At the ML-r2SCAN+rVV10 with HSE06 band edges level, single-layer SnSe on an Os(0001) electrode (remark: this method failed a lab check) shows an electron barrier of 0.7 eV. According to ML-r2SCAN+rVV10, orthorhombic CoO₂Tl in Pccm has a formation energy of -1.0 eV per atom. According to ML-r2SCAN with HSE06 band edges, substitutional N on the O site in monoclinic O₇Ta₂Zn₂ in C2/c (at the allowed chemical potentials that minimize its formation energy) (remark: further charges may be stable) has a formation energy with Fermi level in mid gap of 2.2 eV. At the ML-r²SCAN level, Ir/β-Ga₂O₃(001) shows an interface energy of 2.8 J/m². At the ML-r2SCAN+rVV10 level, single-layer BiOBr on a Ti₂CCl₂ electrode shows a unrelaxed work of separation of 0.2 J/m². According to ML-r2SCAN+rVV10 with HSE06 band edges, the Ta(110)/wolframite-structured InTaO₄(1̄11) interface has an electron barrier of 1.4 eV. According to ML-r2SCAN+rVV10 with HSE06 band edges, the Zr₃O(0001)/BaHI(001) interface (remark: this method failed a lab check) has an electron barrier of 0.7 eV. At the ML-r2SCAN+rVV10 level, monoclinic MoS₁₀Ta₄ in Cm shows a formation energy of -1.2 eV per atom. According to ML-r2SCAN+rVV10, Si₀.₄₅La₀.₃₈Zr₀.₁₇O₁.₈₁ glass (remark: a learned potential made the glass) has a density of 4.6 g/cm³. At the ML-HSE level, an Al vacancy in tetragonal AgAlHg₂Te₄ in I4̄2m (remark: further charges may be stable) shows a transition level above valence band (0/-1) of 0.3 eV. At the ML-RPBE level, the (101̄0) facet of hexagonal As₇GeSi₈ in P6̄m2 shows an adsorption energy of H by RPBE of -0.5 eV. According to ML-GGA-PBEsol, KMgIrWO6 in Fdd2 has an electronic permittivity of 6.5.